Machine-learning estimates, not calculations

{"compound": "Pt₅Se₄ (001)/ScRh₃ (111)", "method": "ML-predicted r2SCAN+rVV10", "work of separation [J/m²]": 2.47}
{"compound": "Pd₃Te₂ (021)/Re (101̄0)", "method": "ML-predicted r2SCAN+rVV10", "work of separation [J/m²]": 3.13}
{"compound": "ErMg (100)/SbI₃ (0001)", "method": "ML-predicted r2SCAN+rVV10", "remark": "this method failed a lab check: work of separation", "work of separation [J/m²]": 2.26}
{"compound": "In₂O₃ (011̄2) (corundum type)–Ni (111) interface", "method": "ML-predicted r2SCAN+rVV10", "remark": "this method failed a lab check: a work of adhesion's change between two substrates", "work of separation [J/m²]": 2.13}
{"compound": "SrTiO₃ (110)/AgScO₂ (011̄2)", "method": "ML-predicted r2SCAN+rVV10", "work of separation [J/m²]": 1.3}
{"compound": "YB₄ (100)/Pt₂Te₃ (0001)", "method": "ML-predicted r2SCAN+rVV10", "work of separation [J/m²]": 1.42}
{"compound": "Bi (0001)/TaIr₃ (100)", "method": "ML-predicted r2SCAN+rVV10", "work of separation [J/m²]": 2.62}
{"compound": "Nb(110) on SrSnO3(001) (orthorhombic perovskite structure)", "method": "ML-predicted r2SCAN+rVV10", "remark": "this method failed a lab check: a work of adhesion's change between two substrates", "work of separation [J/m²]": 3.94}
{"compound": "I-42d CuInTe2(001) on Fm-3m NaI(100)", "method": "ML-predicted r2SCAN+rVV10", "work of separation [J/m²]": 0.16}
{"compound": "Immm V3B4(110) on F-43m CdTe(100)", "method": "ML-predicted r2SCAN+rVV10", "remark": "this method failed a lab check: work of separation", "work of separation [J/m²]": 1.31}
{"compound": "Ta₅N₆ (0001)/Na₂Te (111)", "method": "ML-predicted r2SCAN+rVV10", "remark": "this method failed a lab check: work of separation", "work of separation [J/m²]": 1.75}
{"compound": "Hf (0001)/Pd₃Te₂ (110)", "method": "ML-predicted r2SCAN+rVV10", "work of separation [J/m²]": 3.77}
{"compound": "Ti₃InN (100)/AuBr (001)", "method": "ML-predicted r2SCAN+rVV10", "remark": "this method failed a lab check: work of separation", "work of separation [J/m²]": 1.37}
{"compound": "caesium chloride-type RuSi (110)–Sb (0001) interface", "method": "ML-predicted r2SCAN+rVV10", "remark": "this method has passed no lab check, and failed one on pairs that react", "work of separation [J/m²]": 1.12}
{"compound": "Ca₃GeO (121)/Ag₂O (110)", "method": "ML-predicted r2SCAN+rVV10", "work of separation [J/m²]": 3.13}
{"compound": "Ir₂Si (100)/V (110)", "method": "ML-predicted r2SCAN+rVV10", "work of separation [J/m²]": 5.98}